Values estimated by a neural network for materials that may not exist (not simulated directly)

[ML-r²SCAN] crystalline W3YN4/a-Al2O3 gate stack, interfacial oxygen 4.5 nm⁻² (remark: a learned potential made the glass): rigid work of separation = 3.53 J/m^2
[ML-r²SCAN] AuPt/a-ZrO2 gate stack, interfacial oxygen 4.5 nm⁻² (remark: a learned potential made the glass): rigid work of separation = 2.40 J/m^2
[ML-r²SCAN] crystalline TiC on amorphous ZrO2 (remark: a learned potential made the glass): rigid work of separation = 1.79 J/m^2
[ML-r²SCAN] crystalline Zr3TiN4 on amorphous HfO2 (remark: a learned potential made the glass): rigid work of separation = 2.15 J/m^2